Estimated by a model fitted to DFT

We ran ML-r²SCAN+rVV10 on Fm-3m Pt(100) on P63/mmc Tm(0001) and found that its work of separation per unit area is 5.8 J/m².

When a film of BaMg2P2(10-11) on InGaN2(110) [wurtzite (10-10)] is calculated with ML-r²SCAN+rVV10, the work of separation per unit area is 1.3 J/m².